Surrogate-model predictions

At the estimated HSE06 level, the first-neighbour pair formed by the Ni-on-Ti substitution and K at a site normally held by Ti in tetragonal SrTiO3 shows an equilibrium binding energy at the conduction band's bottom of -0.16 eV.